Estimated by a model fitted to DFT

We ran ML-HSE06 on the 1NN complex of a single N interstitial with Te substituting for O in monoclinic HfO2 in P21/c and found that its complex binding energy for total charge +3 is 0.88 eV.